Machine-learning estimates, not calculations

{"compound": "monoclinic HfO2", "system": "F(O)–Li(i) center", "method": "estimated HSE06", "remark": "shallow levels aren't counted", "charge-state transition level (2-/0) referenced to the VBM [eV]": 5.61}